## amorphous B75Mg25 oxynitride with 13% N
ML-r²SCAN+rVV10 results
remark: a learned potential made the glass
density ρ: 2.25 g/cc

## a-Se₂₀Si₆₂Zn₁₈
ML-r²SCAN+rVV10 results
remark: a learned potential made the glass
density ρ: 3.70 g/cc

## a-Ge₂₂S₂₂Te₅₆
ML-r²SCAN+rVV10 results
remark: a learned potential made the glass
density ρ: 4.76 g/cc

## a-Ge₄₀Sb₂₅Te₃₅
ML-r²SCAN+rVV10 results
remark: a learned potential made the glass
density ρ: 5.68 g/cc

## a-HfScOxNy (Hf:Sc = 60:40, O:N = 67:33)
ML-r²SCAN+rVV10 results
remark: a learned potential made the glass
density ρ: 7.71 g/cc

## a-Ge₉In₉Se₈₂
ML-r²SCAN+rVV10 results
remark: a learned potential made the glass
density ρ: 4.52 g/cc

## amorphous Al41B41Si18 oxynitride with 93% N
ML-r²SCAN+rVV10 results
remark: a learned potential made the glass
density ρ: 2.86 g/cc

## amorphous Fe84Hf9C7
ML-r2SCAN meta-GGA results
remark: a learned potential made the glass
density ρ: 8.57 g/cc

## a-Ge₃S₂₇Te₇₀
ML-r²SCAN+rVV10 results
remark: a learned potential made the glass
density ρ: 4.99 g/cc

## amorphous Co₅₄Hf₈Ni₃₈ alloy
ML-r2SCAN meta-GGA results
remark: a learned potential made the glass
density ρ: 9.83 g/cc

## amorphous Bi64Fe25Ga11 oxide
ML-r²SCAN+rVV10 results
remark: a learned potential made the glass
density ρ: 7.66 g/cc

## a-Ge₆₅Si₁₂Te₂₃
ML-r²SCAN+rVV10 results
remark: a learned potential made the glass
density ρ: 5.07 g/cc